About these data: all values are estimated by a machine-learned model of the named method and are neither calculated nor measured. Some random noise has been added.

Next is vanadium on the Ge sublattice in the first coordination shell of C at a site normally held by O in quartz-type GeO2, where surrogate HSE06 puts the binding energy (cost of moving the two defects far apart, all species neutral) at 2.4 eV.
At the surrogate HSE06 level, the defect-defect binding energy for the Ni_In substitutional defect directly beside the Cl_i defect in InGaAs2 (remark: all defects neutral) is 0.1 eV.
Note on a pair of adjacent defects in AlAs (F-43m) comprising an interstitial H atom and Zn occupying one Al site: pair binding energy (neutral charge states, negative if unbound) with surrogate HSE06 is about 2.7 eV.
For the binding energy for a pair of adjacent defects in fluorite CeO2 comprising Be substituting for Ce and one Sn atom in place of a host Ce atom (remark: all defects neutral), the surrogate HSE06 value is about 2.7 eV.
Surrogate HSE06 | Au substituting for Sn adjacent to Au at an interstitial site in SnO2 | association energy (energy released on pairing, with all species neutral) | 1.2 eV
Method: surrogate HSE06; property: defect-defect binding energy; structure: a pair of adjacent defects in Sc2O3 comprising the Zr-on-Sc substitution and the vanadium interstitial (remark: all defects neutral); value: 0.46 eV.
Method: surrogate HSE06; property: binding energy (drop in energy from two distant neutral defects to one neutral pair); structure: monolayer WS2 containing substitutional As on the S site and Ta substituting for W as nearest neighbours; value: about 0.8 eV.
The value we adopt for the surrogate HSE06 association energy (energy released on pairing, with all species neutral) of a single Sb atom replacing O paired with one As atom in place of a host O atom at nearest-neighbour distance in Sc2O3 (Ia-3) is 0.9 eV.
This section concerns interstitial Pt in the first coordination shell of interstitial Ru in Si2N2O, whose neutral complex binding energy in surrogate HSE06 is 2.1 eV.
For Cl substituting for O in the first coordination shell of interstitial Au in rock-salt MgO (remark: all defects neutral), we find the surrogate HSE06 defect-pair binding energy to be 2.5 eV.
Estimated pair stabilization energy (energy saved by combining two neutral defects into a neutral complex) for SrTiO3 containing an interstitial Au atom and substitutional Zn on the Ti site as nearest neighbours (surrogate HSE06): about 1.5 eV.
With exchange and correlation described by surrogate HSE06, the pair binding energy for substitutional Bi on the Te site in the first coordination shell of one N atom in an interstitial position in CdTe (F-43m) (remark: all defects neutral) is 1.2 eV.
Going by surrogate HSE06, the pair binding energy for the nearest-neighbour pair of the Te-on-O substitution and Sn occupying one Hf site in monoclinic HfO2 (remark: all defects neutral) should be 0.7 eV.
Applied to Be substituting for Ga adjacent to an interstitial F atom in GaAs, surrogate HSE06 gives the pair stabilization energy (energy saved by combining two neutral defects into a neutral complex) as 0.92 eV.
Evaluating the neutral-state binding energy for the 1NN complex of interstitial Pt with Ta on the Cd sublattice in CdTe with surrogate HSE06 gives 1.7 eV.
In the surrogate HSE06 description of the Fe interstitial in the first coordination shell of the Pd-on-Cu substitution in cuprite Cu2O, the association energy (energy released on pairing, with all species neutral) is about 1.05 eV.
The neutral-state binding energy that surrogate HSE06 assigns to the nearest-neighbour pair of an interstitial vanadium atom and a single B interstitial in zinc-blende GaAs is 2.14 eV.
